Surrogate-model predictions

## wurtzite BeO, K-on-Be substitution with a single Zr atom replacing Be as its nearest neighbour
ML-estimated HSE06 results
remark: shallow levels aren't counted
CBM-referenced depth of ε(-1/-3): 0.44 eV

## α-Al2O3, complex of substitutional P on the O sublattice and the O vacancy
ML-predicted HSE06 results
remark: shallow levels aren't counted
-1/-2 level below the conduction band minimum: 0.15 eV

## o-HfO2 [Pca21], nearest-neighbor pair of a Cu interstitial and I substituting for O
ML-HSE06 results
pair binding energy at total charge +3: 0.02 eV

## SiC [P63mc], Mn migration by the vacancy mechanism, 4H, on Si's site, paired with a vacancy of Si, charge +2
estimated HSE06 results
long-range migration barrier: 5.52 eV

## MgO, Pt_int [+2], rock-salt
estimated r2SCAN results
diffusion barrier: 1.03 eV

## 2H-WSe2 [P63/mmc], Ag at a site normally held by W with H at an interstitial site as its nearest neighbour
ML-predicted HSE06 results
remark: shallow levels aren't counted
-1/-2 ionization level above the VBM: 1.09 eV

## bixbyite In2O3, S substituting for O directly beside substitutional Zr on the In site
ML-HSE06 results
remark: shallow levels aren't counted
thermodynamic charge transition level (+3/+1) from the valence band: 1.26 eV

## zinc-blende ZnTe, Si_Zn-V_Zn pair with charge 0
ML-predicted r2SCAN results
rate-limiting migration barrier: 1.84 eV